Properties predicted by machine learning for possibly hypothetical materials (not first-principles results)

When non-crystalline Sn0.74P0.19Ba0.07O0.62N0.93 is calculated with ML-r²SCAN+rVV10 (remark: a learned potential made the glass), the mass density (ρ) is 5.77 g/cm^3.

When non-crystalline O83Bi17 is calculated with ML-r²SCAN+rVV10 (remark: a learned potential made the glass), the mass density (ρ) is 6.64 g/cm^3.

When non-crystalline Te48Ge33Si12As7 is calculated with ML-r²SCAN+rVV10 (remark: a learned potential made the glass), the mass density (ρ) is 5.06 g/cm^3.

We ran ML-r²SCAN+rVV10 on non-crystalline Y0.61Ba0.39O0.63N0.45 (remark: a learned potential made the glass) and found that its mass density (ρ) is 5.11 g/cm^3.

We ran ML-r²SCAN on a-Ti55Mo23Pd22 (remark: a learned potential made the glass) and found that its mass density (ρ) is 7.36 g/cm^3.

When a-Co56Cr30Hf14 is calculated with ML-r²SCAN (remark: a learned potential made the glass), the mass density (ρ) is 9.43 g/cm^3.

When amorphous Al32Y29La24Hf15 oxide is calculated with ML-r²SCAN+rVV10 (remark: a learned potential made the glass), the mass density (ρ) is 5.65 g/cm^3.

We ran ML-r²SCAN+rVV10 on non-crystalline Se80S17Ge3 (remark: a learned potential made the glass) and found that its mass density (ρ) is 3.84 g/cm^3.